Learned estimates of DFT results for real and hypothetical materials

When the Zn₀.₁₂₅Mg₀.₈₇₅S₀.₈₇₅Se₀.₁₂₅/In₀.₁₈₇₅Al₀.₀₆₂₅Ga₀.₇₅As₀.₅P₀.₅ heterojunction grown on Ge(001) is calculated with ML-HSE06 + spin-orbit coupling (remark: this method failed a lab check), the hole barrier from the first layer into the second is -2.01 eV. We ran ML-HSE06 + spin-orbit coupling on Zn0.0625Cd0.9375Se/Zn0.5625Mg0.4375S0.4375Te0.5625 on Zn0.125Cd0.875Se(001) (remark: this method failed a lab check) and found that its hole barrier from the first layer into the second is -0.31 eV. When Si0.1875Ge0.8125/Si0.625Ge0.375 on Si0.5Ge0.5(001) is calculated with ML-HSE06 + spin-orbit coupling (remark: this method failed a lab check), the hole barrier from the first layer into the second is 0.41 eV. When the Zn₀.₇₅Mg₀.₂₅O/Al₀.₈₇₅In₀.₁₂₅N heterojunction grown on AlN(0001) is calculated with ML-HSE06 + spin-orbit coupling (remark: this method failed a lab check), the hole barrier from the first layer into the second is 0.37 eV. We ran ML-HSE06 + spin-orbit coupling on the GaAs/AlSb₀.₅As₀.₅ heterojunction grown on GaAs(001) (remark: this method failed a lab check) and found that its hole barrier from the first layer into the second is -0.22 eV. We ran ML-HSE06 + spin-orbit coupling on the Ge₀.₆₈₇₅Si₀.₃₁₂₅/Sn₀.₀₉₃₇₅Ge₀.₉₀₆₂₅ heterojunction grown on Si(001) (remark: this method failed a lab check) and found that its hole barrier from the first layer into the second is -0.54 eV. We ran ML-HSE06 + spin-orbit coupling on the In₀.₃₇₅Ga₀.₆₂₅P₀.₃₇₅Sb₀.₆₂₅/Al₀.₅₆₂₅In₀.₄₃₇₅As heterojunction grown on GaAs(001) (remark: this method failed a lab check) and found that its hole barrier from the first layer into the second is 0.98 eV. When the Ge/Si₀.₇₁₈₇₅Ge₀.₂₅Sn₀.₀₃₁₂₅ heterojunction grown on GaAs(001) is calculated with ML-HSE06 + spin-orbit coupling (remark: this method failed a lab check), the hole barrier from the first layer into the second is 0.45 eV. When the GaSb₀.₁₂₅As₀.₈₇₅/Ga₀.₈₁₂₅Al₀.₁₈₇₅P heterojunction grown on InP(001) is calculated with ML-HSE06 + spin-orbit coupling (remark: this method failed a lab check), the hole barrier from the first layer into the second is 0.39 eV. We ran ML-HSE06 + spin-orbit coupling on the Mg₀.₀₆₂₅Cd₀.₉₃₇₅S/AlSb heterojunction grown on In₀.₇₅Al₀.₂₅As(001) (remark: this method failed a lab check) and found that its hole barrier from the first layer into the second is -1.79 eV. We ran ML-HSE06 + spin-orbit coupling on the Ge₀.₇₁₈₇₅Si₀.₂₈₁₂₅/Ge₀.₅Si₀.₅ heterojunction grown on GaAs(110) (remark: this method failed a lab check) and found that its hole barrier from the first layer into the second is 0.14 eV. When the Ge₀.₇₅Si₀.₂₅/Ge₀.₅Si₀.₅ heterojunction grown on Si₀.₉₃Ge₀.₀₇(110) is calculated with ML-HSE06 + spin-orbit coupling (remark: this method failed a lab check), the hole barrier from the first layer into the second is 0.28 eV. We ran ML-HSE06 + spin-orbit coupling on the Ga₀.₆₈₇₅In₀.₃₁₂₅P/Ga₀.₉₃₇₅In₀.₀₆₂₅As heterojunction grown on Ge(110) (remark: this method failed a lab check) and found that its hole barrier from the first layer into the second is -0.46 eV. When the Ga₀.₈₇₅In₀.₁₂₅Sb/Al₀.₇₅In₀.₂₅Sb heterojunction grown on GaSb(001) is calculated with ML-HSE06 + spin-orbit coupling (remark: this method failed a lab check), the hole barrier from the first layer into the second is 0.28 eV. We ran ML-HSE06 + spin-orbit coupling on the CdTe₀.₃₁₂₅S₀.₆₈₇₅/Ga₀.₉₃₇₅In₀.₀₆₂₅Sb heterojunction grown on InAs(001) (remark: this method failed a lab check) and found that its hole barrier from the first layer into the second is -1.23 eV. We ran ML-HSE06 + spin-orbit coupling on MgS0.875Se0.125/AlP on In0.5Al0.5As(001) (remark: this method failed a lab check) and found that its hole barrier from the first layer into the second is -1.59 eV.